1. rhombohedral BaSn3Cl8 (space group R-3m): ML-r²SCAN + SOC conduction-band spin splitting 0.0 meV
2. monoclinic Ca3In2P4 (space group C2/c): ML-r²SCAN + SOC conduction-band spin splitting 0.0 meV
3. tetragonal SrCdMo2O8 (space group I-4m2): ML-r²SCAN + SOC conduction-band spin splitting 0.0 meV
4. triclinic C10H10I2N2O3 (space group P-1): ML-r²SCAN + SOC conduction-band spin splitting 0.0 meV
5. monoclinic Y(SO4)(OH) (space group P21/c): ML-r²SCAN + SOC conduction-band spin splitting 0.0 meV
6. orthorhombic SbOF (space group Pnma): ML-r²SCAN + SOC conduction-band spin splitting 0.0 meV
7. monoclinic AcCrO4Cl (space group C2/m): ML-r²SCAN + SOC conduction-band spin splitting 0.0 meV
8. Rb2Na2CdSb2 (space group R-3m): ML-r²SCAN + SOC conduction-band spin splitting 0.0 meV